Neural-network predictions for materials that may not exist (not first-principles results):

ML-r2SCAN+rVV10 run on Nd2SnBr2 (P-3m1, no. 164) finished: ΔEf = -1.61 eV/atom
ML-r²SCAN run on Pt5Ga2 (P4/mmm), (112) surface finished: r²SCAN adsorption energy of NH3 = -1.10 eV
ML-r²SCAN run on Mg3HgTe4 (I-42m) finished: hole effective mass = 0.88 mₑ
ML-r²SCAN run on Mo (Im-3m), dilute Ge solute finished: heat of solution ΔH_sol from the pure element = -0.04 eV